Estimated by a model fitted to DFT

With estimated hybrid DFT (HSE06), we obtain for the carbon-fluorine pair (C_As–F_As) in GaAs a binding energy of the complex (C_As′ + F_As^{•} -> (C_As-F_As)^{×}, energy cost of separating the pair) of 0.43 eV.
With ML-estimated hybrid DFT (HSE06), we obtain for the silver-sodium pair (Ag_Si–Na_i) in Si (remark: shallow levels aren't counted) a (1-/2-) CTL above the VBM of 1.14 eV.
Calculations on the germanium-lithium pair (Ge_Zr–Li_i) in monoclinic ZrO2 with ML-predicted hybrid DFT (HSE06) yield a binding energy of the complex (Ge_Zr^{×} + Li_i^{•} -> (Ge_Zr-Li_i)^{•}, energy cost of separating the pair) of 0.54 eV.
Calculations on C on Hf's site next to interstitial H in monoclinic HfO2 (P21/c) with ML-estimated hybrid DFT (HSE06) yield a binding energy of the complex (neutral pair from neutral constituents, energy cost of separating the pair) of 2.84 eV.
With estimated hybrid DFT (HSE06), we obtain for the aluminum-chlorine pair (Al_Si–Cl_C) in 4H-SiC (remark: shallow levels aren't counted) a (1+/0) CTL above the VBM of 2.52 eV.
With ML-estimated hybrid DFT (HSE06), we obtain for the gallium-manganese pair (Ga_Hf–Mn_Hf) in ordered Hf0.5Zr0.5O2 (#7) (an ordered alloy) a binding energy of the complex (neutral pair from neutral constituents, energy cost of separating the pair) of 0.55 eV.
With ML-hybrid DFT (HSE06), we obtain for the barium-sodium pair (Ba_Al–Na_Al) in α-Al2O3 (#167) (remark: shallow levels aren't counted) a (0/1-) CTL below the CBM of 6.47 eV.
Calculations on Cr migration by the interstitial mechanism in SnO2 (P42/mnm) (rutile, charge +2) with ML-predicted DFT (r2SCAN) yield a migration barrier of 0.95 eV.